Estimates, from a fitted model

Columns: ML-estimated band gap [electronvolts]; ML-estimated shear modulus [GPa]; ML-estimated volume per atom [Å³/atom]; ML-estimated static dielectric constant; ML-estimated bulk modulus [GPa]
Cd₀.₀₁In₀.₉₉Te₀.₀₂As₀.₉₈ | 0.51 28 28.0 15.1 58
ISSc | 2.66 17 29.0 11.0 24
TbCo₀.₉Cu₀.₁O₂.₉₆₈ | 1.25 90 10.51 16.8 200
Sr₂Zn₀.₉Cu₀.₁MoO₆ | 2.28 50 12.39 27.0 140
I₉Mo₂Rb₃ | 1.85 6.9 39.3 7.4 13
Cs₂AgBiBr₁.₈I₄.₂ | 2.00 8 41.1 12.7 20
Pd₀.₆Cu₀.₄CrO₂ | 1.96 66 10.91 10.4 160
Li₂S₄SiZn | 3.96 22 19.34 7.4 51
PbCu2S2 | 1.01 24 19.02 31.5 53
CsNd2CuSe4 | 1.57 23 28.5 13.5 44
Hg₁.₇Ru₀.₃O | 1.28 17 19.13 16.6 60
LiMgAs₀.₂₅Sb₀.₇₅ | 1.13 31 22.9 14.1 39
BaSrMo₁.₂W₀.₈O₈ | 4.32 31 15.36 9.7 64
Pt0.99Ir0.01O2 | 1.35 90 10.85 14.0 230
Tl2Cd0.95Zn0.05SiTe4 | 1.02 11 31.0 24.2 22
YCl₀.₇F₂.₃ | 7.79 40 14.61 10.0 80